# Estimates from a network trained on simulations for known or invented materials (not simulated directly)

ML-r2SCAN+U run on CaMgB2O5 (P21/c) finished: hole effective mass mh* = 7.7 m_e
ML-r2SCAN+rVV10 run on Rb2USnSe4 (P2/m) finished: hole effective mass mh* = 1.29 m_e
ML-r2SCAN+rVV10 run on Y3Ho7MnAt3Br18 (Cmcm) finished: hole effective mass mh* = 4.1 m_e
ML-r2SCAN+U run on YMnFe4Cu3O13 (P-1, #2) finished: hole effective mass mh* = 2.96 m_e
ML-r²SCAN run on La3TbO6 (R-3, #148) finished: hole effective mass mh* = 5.1 m_e
ML-r2SCAN+rVV10 run on Ti3InBiS10 (P21) finished: hole effective mass mh* = 1.17 m_e
ML-r2SCAN, averaged at 300 K, over all directions run on Na4MgWO6 (C2/m, #12) finished: average effective mass of holes = 5.9 m_e
ML-r2SCAN+U run on Ge3O2(BO3) (Pbam, #55) finished: hole effective mass mh* = 1.87 m_e